These calculated values have been blurred a little, so none is exact

approximate DFT-HSE06 run on monoclinic hafnium dioxide in P2_1/c, Ba_Hf-Si_Hf (remark: some electrons of Si_Hf(-2) may be the host's own) finished: binding energy E_b (n-type limit, E_F = E_c, energy cost of separating the pair) = -0.27 eV